According to ML-r²SCAN, tetragonal Zr4PtPd (P4/mmm) has a C33 of 174 GPa. At the ML-r²SCAN level, Sc2RhIrSn4 (Amm2) shows a C33 of 164 GPa. At the ML-r²SCAN level, tetragonal TaPt3Zn2 (P4/mmm) shows a C33 of 273 GPa. At the ML-r2SCAN+U level, tetragonal SrNiO2 (P4/mmm) shows a C33 of 229 GPa. At the ML-r²SCAN level, cubic TiNiZnAl (F-43m) shows a C33 of 199 GPa. At the ML-r²SCAN level, tetragonal Sc47Al7InGa7Pd4 (P4/mmm) shows a C33 of 114 GPa. According to ML-r²SCAN, orthorhombic Ni3Ir (Pmmn) has a C33 of 392 GPa. At the ML-r2SCAN+U level, triclinic YBi7O14 (P1) shows a C33 of 123 GPa. According to ML-r²SCAN, tetragonal BaRh2Ga2 (P4/nmm) has a C33 of 123 GPa. At the ML-r2SCAN+rVV10 level, triclinic BaAs2Se4 (P1) shows a C33 of 31 GPa. At the ML-r²SCAN level, tetragonal Sr2HfCu4GeBiSb3 (P-4m2) shows a C33 of 109 GPa. At the ML-r²SCAN level, ZrNiRhAu (Pmmm) shows a C33 of 289 GPa. At the ML-r2SCAN+rVV10 level, Zr9Sb3N2 (P-3m1) shows a C33 of 230 GPa. According to ML-r²SCAN, trigonal Ba3Zn4Si4 (P-3m1) has a C33 of 99 GPa. According to ML-r²SCAN, hexagonal Pu3SiTe2 (P-62m) has a C33 of 89 GPa. At the ML-r²SCAN level, rhombohedral Pt3Li2 (R-3m) shows a C33 of 247 GPa. According to ML-r²SCAN, AgGa5Al6 (Cmmm) has a C33 of 104 GPa. According to ML-r2SCAN+rVV10, triclinic C11H12N2S (P-1) has a C33 of 20 GPa. According to ML-r2SCAN+rVV10, trigonal AgSb3Te7SeS (P3) has a C33 of 34 GPa. At the ML-r²SCAN level, GaNi2BPb3S10 (P31) shows a C33 of 68 GPa. At the ML-r²SCAN level, tetragonal SrSnSO4 (P4mm) shows a C33 of 64 GPa. According to ML-r²SCAN, rhombohedral DyZr6O8 (R-3) has a C33 of 296 GPa. According to ML-r²SCAN, orthorhombic Ba2AcF8 (Immm) has a C33 of 101 GPa. According to ML-r²SCAN, tetragonal Zr5Zn3C4 (P4/mbm) has a C33 of 272 GPa. At the ML-r²SCAN level, hexagonal SrRu4Fe (P6/mmm) shows a C33 of 179 GPa. According to ML-r²SCAN, tetragonal K4CaGe (P4/mmm) has a C33 of 14 GPa. According to ML-r²SCAN, rhombohedral Ti3Cr3Te8S2 (R-3) has a C33 of 75 GPa. At the ML-r²SCAN level, hexagonal BiAlO2 (P63/mmc) shows a C33 of 424 GPa. At the ML-r²SCAN level, Y2RhAs2 (P63/mmc) shows a C33 of 138 GPa. According to ML-r²SCAN, tetragonal Hf3S (I-4) has a C33 of 242 GPa. According to ML-r²SCAN, orthorhombic Ta4SiC2 (Cmcm) has a C33 of 432 GPa. According to ML-r2SCAN+rVV10, monoclinic Ag(O2)La (P21) has a C33 of 115 GPa.